Task: estimate the ML model of the study of a defect (r2SCAN, against HSE06's band edges) result for a lithium interstitial in Al₂ZnGeN₄ (I4̄2m) (remark: further charges may be stable).
Answer: defect's formation energy in mid-gap, under the growth that favours it 1.34 eV

Task: estimate the ML-r2SCAN with HSE06 band edges result for zinc incorporated on the scandium sublattice in ScCO₃ (R3̄c) (under the most favorable growth conditions for the defect) (remark: further charges may be stable).
Answer: formation energy with Fermi level in mid gap 0.17 eV

Task: estimate the ML-r2SCAN with HSE06 band edges result for carbon incorporated on the zinc sublattice in ZnRhNbMg (F4̄3m) (under the most favorable growth conditions for the defect) (remark: further charges may be stable).
Answer: formation energy with Fermi level in mid gap 3.25 eV

Task: estimate the ML-r2SCAN with HSE06 band edges result for silicon incorporated on the arsenic sublattice in RuVAs (F4̄3m) (under the most favorable growth conditions for the defect) (remark: further charges may be stable).
Answer: formation energy with Fermi level in mid gap 0.81 eV

Q: What does ML-r2SCAN with HSE06 band edges give for the lanthanum vacancy in La₅TlS₈ (I4̄) (under the most favorable growth conditions for the defect) (remark: further charges may be stable)?
A: The formation energy with Fermi level in mid gap is 0.72 eV.

Task: estimate the ML-r2SCAN with HSE06 band edges result for the fluorine vacancy in Nb₃Sc₄NF₂₆ (Cmmm) (under the most favorable growth conditions for the defect) (remark: further charges may be stable).
Answer: formation energy with Fermi level in mid gap 0.80 eV

Q: What does ML-r2SCAN+rVV10 with HSE06 band edges give for nitrogen incorporated on the tellurium sublattice in AlCd₂AgTe₄ (I4̄2m) (under the most favorable growth conditions for the defect) (remark: further charges may be stable)?
A: The formation energy with Fermi level in mid gap is 3.66 eV.

Task: estimate the ML model of the study of a defect (r2SCAN, against HSE06's band edges) result for a hydrogen interstitial in calcium hafnium oxide (CaHfO₃) (Pnma) (remark: further charges may be stable).
Answer: defect's formation energy in mid-gap, under the growth that favours it 1.12 eV

Task: estimate the ML-r2SCAN with HSE06 band edges result for an aluminum interstitial in ordered Sc₀.₁₂₅Al₀.₈₇₅N (Cm) (under the most favorable growth conditions for the defect) (remark: further charges may be stable).
Answer: formation energy with Fermi level in mid gap 3.91 eV

Q: What does an ML model of the study of a defect (r2SCAN, against HSE06's band edges, with one trapped carrier's self-interaction removed) give for beryllium incorporated on the gallium sublattice in monocalcium gallate (CaGa₂O₄) (Pnma) (remark: further charges may be stable)?
A: The defect's formation energy in mid-gap, under the growth that favours it is 1.49 eV.

Q: What does ML-r2SCAN+rVV10 with HSE06 band edges give for fluorine incorporated on the selenium sublattice in ScSiSe₃ (C2/m) (under the most favorable growth conditions for the defect) (remark: further charges may be stable)?
A: The formation energy with Fermi level in mid gap is 1.11 eV.

Q: What does ML-r2SCAN+rVV10 with HSE06 band edges give for gallium incorporated on the indium sublattice in ordered In₀.₇₅Al₀.₂₅Sb (P4̄3m) (under the most favorable growth conditions for the defect) (remark: further charges may be stable)?
A: The formation energy with Fermi level in mid gap is 0.01 eV.

Task: estimate the ML-r2SCAN+rVV10 with HSE06 band edges result for the zirconium vacancy in SnZrS₃ (Pnma) (under the most favorable growth conditions for the defect) (remark: further charges may be stable).
Answer: formation energy with Fermi level in mid gap 2.45 eV

Q: What does ML-r2SCAN+rVV10 with HSE06 band edges give for the lithium vacancy in In₂CuLiS₄ (I4̄) (under the most favorable growth conditions for the defect) (remark: further charges may be stable)?
A: The formation energy with Fermi level in mid gap is 0.49 eV.

Q: What does an ML model of the study of a defect (r2SCAN, against HSE06's band edges) give for interstitial In in YGaO3 (Pnma) (remark: further charges may be stable)?
A: The defect's formation energy in mid-gap, under the growth that favours it is 5.96 eV.

Q: What does an ML model of the study of a defect (r2SCAN, against HSE06's band edges) give for a lithium interstitial in CaBa₂O₃ (P3̄m1) (remark: further charges may be stable)?
A: The defect's formation energy in mid-gap, under the growth that favours it is -0.56 eV.

Q: What does an ML model of the study of a defect (r2SCAN, against HSE06's band edges, with one trapped carrier's self-interaction removed) give for carbon incorporated on the nitrogen sublattice in chalcopyrite BeGeN₂ (remark: further charges may be stable)?
A: The defect's formation energy in mid-gap, under the growth that favours it is 2.66 eV.

Task: estimate the ML-r2SCAN+rVV10 with HSE06 band edges result for the rubidium vacancy in AgRbS₄ (P2₁2₁2₁) (under the most favorable growth conditions for the defect) (remark: further charges may be stable).
Answer: formation energy with Fermi level in mid gap 0.21 eV

Q: What does ML-r2SCAN with HSE06 band edges give for oxygen incorporated on the nitrogen sublattice in BeLiN (P2₁/c) (under the most favorable growth conditions for the defect) (remark: further charges may be stable)?
A: The formation energy with Fermi level in mid gap is 0.12 eV.

Task: estimate the ML-r2SCAN+rVV10 with HSE06 band edges result for bromine incorporated on the tellurium sublattice in Pa₂Ca₄Na₆Te₉O₃ (C2/m) (under the most favorable growth conditions for the defect) (remark: further charges may be stable).
Answer: formation energy with Fermi level in mid gap 0.01 eV

Task: estimate the ML-r2SCAN with HSE06 band edges result for Hg on Bi's site in InHg2BiSe3O2 (C2/m) (in the growth that favours it most) (remark: further charges may be stable).
Answer: formation energy with Fermi level in mid gap 0.75 eV

Task: estimate the ML-r2SCAN with HSE06 band edges result for magnesium incorporated on the copper sublattice in barium copper sulfide fluoride (BaCuSF) (P4/nmm) (under the most favorable growth conditions for the defect) (remark: further charges may be stable).
Answer: formation energy with Fermi level in mid gap 1.81 eV

Task: estimate the ML model of the study of a defect (r2SCAN, against HSE06's band edges) result for a zinc interstitial in lanthanum orthotantalate (LaTaO₄) (P2₁/c) (remark: further charges may be stable).
Answer: defect's formation energy in mid-gap, under the growth that favours it 0.10 eV

Task: estimate the ML-r2SCAN with HSE06 band edges result for Ba on Te's site in Ba3O2Te (Pmmn) (in the growth that favours it most) (remark: further charges may be stable).
Answer: formation energy with Fermi level in mid gap 0.94 eV

Q: What does ML-r2SCAN with HSE06 band edges give for lanthanum incorporated on the strontium sublattice in NbAlSr₄O₈ (P2₁/c) (under the most favorable growth conditions for the defect) (remark: further charges may be stable)?
A: The formation energy with Fermi level in mid gap is -1.42 eV.

Task: estimate the ML-r2SCAN with HSE06 band edges result for germanium incorporated on the selenium sublattice in Al₂Na₂Se₃ (C2/m) (under the most favorable growth conditions for the defect) (remark: further charges may be stable).
Answer: formation energy with Fermi level in mid gap 1.58 eV

Q: What does ML-r2SCAN+rVV10 with HSE06 band edges give for interstitial H in MgCd3Te4 (Amm2) (in the growth that favours it most) (remark: further charges may be stable)?
A: The formation energy with Fermi level in mid gap is 2.01 eV.

Task: estimate the ML-r2SCAN with HSE06 band edges result for a sulfur interstitial in ordered ZnSe₀.₂₅S₀.₇₅ (P4̄3m) (under the most favorable growth conditions for the defect) (remark: further charges may be stable).
Answer: formation energy with Fermi level in mid gap 2.36 eV

Q: What does ML-r2SCAN+rVV10 with HSE06 band edges give for phosphorus incorporated on the sulfur sublattice in cadmium monosulfide (CdS) (P6₃mc) (under the most favorable growth conditions for the defect) (remark: further charges may be stable)?
A: The formation energy with Fermi level in mid gap is 1.16 eV.

Q: What does ML-r2SCAN+rVV10 with HSE06 band edges give for interstitial C in C15H12S4 (P21212) (in the growth that favours it most) (remark: further charges may be stable)?
A: The formation energy with Fermi level in mid gap is 2.61 eV.

Task: estimate the ML-r2SCAN with HSE06 band edges result for O vacancy in LaZrO4 (Cmcm) (in the growth that favours it most) (remark: further charges may be stable).
Answer: formation energy with Fermi level in mid gap 0.42 eV

Task: estimate the ML model of the study of a defect (r2SCAN+rVV10, against HSE06's band edges) result for a hydrogen interstitial in indium monoarsenide (InAs) (F4̄3m) (remark: further charges may be stable).
Answer: defect's formation energy in mid-gap, under the growth that favours it 1.42 eV